a-As-Se-B (35 at.% Se and 9 at.% B, balance As)
functional: ML-r2SCAN with HSE06's shift
remark: a learned potential made the glass; this method failed a lab check
estimated optical band gap (Tauc): 1.3 eV

a-Se-Sb-S (17 at.% Sb and 8 at.% S, balance Se)
functional: ML-r2SCAN with HSE06's shift
remark: a learned potential made the glass; this method failed a lab check
estimated optical band gap (Tauc): 1.3 eV